Surrogate-model predictions

Formula; Method; Remark; Separation work [J/m²]
Cu₃TaTe₄(100) [P-43m]/ZnTe(100) [F-43m] junction; ML-predicted r²SCAN+rVV10; -; 0.72
NbAs(103) [I4₁md]/TlErS₂(0001) [R-3m] junction; ML-predicted r²SCAN+rVV10; this method failed a lab check: work of separation; 0.38
LaCuO₃(10-14) [R-3c]/YPt₂(110) [Fd-3m] junction; ML-predicted r²SCAN+rVV10; -; 3.5
CuFeO₂(01-12) [R-3m]/ZnTe(100) [F-43m] junction; ML-predicted r²SCAN+rVV10; -; 0.75